Crystal	Symmetry	Functional	Result
FeIr2Na3O9Sc2	R3m	ML-HSE06	electronic permittivity 4.9
GaScTeO6	P-31c	ML-HSE06	electronic permittivity 3.9
AsBi3Cl3NbO9Sr3	P1	ML-r2SCAN	electronic permittivity by r2SCAN 4.5
Bi2InO6Y	R3	ML-HSE06	electronic permittivity 4.9
NiO7P2	Imm2	ML-HSE06, on the structure from r²SCAN	electronic permittivity in HSE06 4.3
O5WZn	C2/c	ML-HSE06	electronic permittivity 3.6
Fe16Li12O32Si	P-43m	ML-r²SCAN+U and HSE06	electronic permittivity 4.2
AlBi7Ge6O24	Fd-3m	ML-r2SCAN	electronic permittivity 5.4
C10H17	P-1	ML-r2SCAN	electronic permittivity by r2SCAN 2.6
Sr2CoTeO6	P-1	ML-r²SCAN+U and HSE06	electronic permittivity 3.8
CuZn6N2H4SCl	Ima2	ML-HSE06	electronic permittivity 4.5
Ba2La2O5	P4/mmm	ML-r2SCAN	electronic permittivity by r2SCAN 4.1